Within ML-HSE06 with spin–orbit coupling, the InAs/In$_{0.4375}$Ga$_{0.5625}$As$_{0.5}$Sb$_{0.5}$ interface on GaSb(001) (remark: this method failed a lab check) is found to have an electron barrier from InAs into In$_{0.4375}$Ga$_{0.5625}$As$_{0.5}$Sb$_{0.5}$ of 0.4 eV.
the InSb/Hg$_x$Cd$_{1-x}$Te (x = 0.5) interface on GaSb(001) was studied in ML-HSE06 with spin–orbit coupling (remark: this method failed a lab check), where its electron barrier from InSb into Hg$_{0.5}$Cd$_{0.5}$Te equals -0.2 eV.
Within ML-HSE06 with spin–orbit coupling, AlAs0.625Sb0.375/Ge0.875Sn0.125 on Ge(110) (remark: this method failed a lab check) is found to have an electron barrier from AlAs$_{0.625}$Sb$_{0.375}$ into Ge$_{0.875}$Sn$_{0.125}$ of 0.0 eV.
the GaAs$_{1-x}$Sb$_x$ (x = 0.6875)/Al$_{0.375}$Ga$_{0.625}$As$_{0.4375}$Sb$_{0.5625}$ interface on GaAs(001) was studied in ML-HSE06 with spin–orbit coupling (remark: this method failed a lab check), where its electron barrier from GaAs$_{0.3125}$Sb$_{0.6875}$ into Al$_{0.375}$Ga$_{0.625}$As$_{0.4375}$Sb$_{0.5625}$ equals 0.1 eV.
Within ML-HSE06 with spin–orbit coupling, the Si$_{1-x}$Ge$_x$ (x = 0.03125)/Si$_{1-x}$Ge$_x$ (x = 0.53125) interface on Si(110) (remark: this method failed a lab check) is found to have an electron barrier from Si$_{0.96875}$Ge$_{0.03125}$ into Si$_{0.46875}$Ge$_{0.53125}$ of 0.1 eV.
Within ML-HSE06 with spin–orbit coupling, the In$_x$Ga$_{1-x}$P (x = 0.5625)/Al$_{0.625}$Ga$_{0.375}$As$_{0.5}$Sb$_{0.5}$ interface on GaAs(001) (remark: this method failed a lab check) is found to have an electron barrier from In$_{0.5625}$Ga$_{0.4375}$P into Al$_{0.625}$Ga$_{0.375}$As$_{0.5}$Sb$_{0.5}$ of 0.1 eV.
Within ML-HSE06 with spin–orbit coupling, the GaAs$_{1-x}$Sb$_x$ (x = 0.4375)/AlAs$_{1-x}$Sb$_x$ (x = 0.4375) interface on ZnS(110) (remark: this method failed a lab check) is found to have an electron barrier from GaAs$_{0.5625}$Sb$_{0.4375}$ into AlAs$_{0.5625}$Sb$_{0.4375}$ of -0.3 eV.
Within ML-HSE06 with spin–orbit coupling, the In$_{0.625}$Ga$_{0.375}$As$_{0.0625}$P$_{0.9375}$/AlP interface on GaAs(001) (remark: this method failed a lab check) is found to have an electron barrier from In$_{0.625}$Ga$_{0.375}$As$_{0.0625}$P$_{0.9375}$ into AlP of -0.3 eV.